{"formula": "ordered Ge0.0625Si0.9375C", "sg": "I-43m", "case": "temperature: 300", "xc": "ML-r2SCAN", "isotopically pure average lattice thermal conductivity at 300 K (r2SCAN, BTE) [W/(m·K)]": 243}
{"formula": "Pr3Sm3AlBTe6Se6", "sg": "P-1", "case": "at 300 K", "xc": "ML-r2SCAN", "lattice thermal conductivity κ_pure of isotopically pure material [W/(m·K)]": 0.71}
{"formula": "BaGe7P10", "sg": "P31m", "case": "at 300 K", "xc": "ML-r2SCAN", "lattice thermal conductivity κ_pure of isotopically pure material [W/(m·K)]": 4.6}
{"formula": "InCsK2Sb2", "sg": "Cmce", "xc": "ML-r2SCAN+rVV10", "isotopically pure average lattice thermal conductivity at 300 K (r2SCAN, BTE) [W/(m·K)]": 0.72}
{"formula": "AgCrO4", "sg": "C2/c", "case": "at 300 K", "xc": "ML-r2SCAN", "lattice thermal conductivity κ_pure of isotopically pure material [W/(m·K)]": 2.80}
{"formula": "MoYCaLiO6", "sg": "Pc", "case": "at 300 K", "xc": "ML-r2SCAN", "lattice thermal conductivity κ_pure of isotopically pure material [W/(m·K)]": 2.19}
{"formula": "K2In4S7", "sg": "C2/c", "xc": "ML-r2SCAN+rVV10", "isotopically pure average lattice thermal conductivity at 300 K (r2SCAN, BTE) [W/(m·K)]": 0.65}
{"formula": "TlCuSiTe4", "sg": "I-4", "case": "temperature: 300", "xc": "ML-r2SCAN+rVV10", "isotopically pure average lattice thermal conductivity at 300 K (r2SCAN, BTE) [W/(m·K)]": 1.94}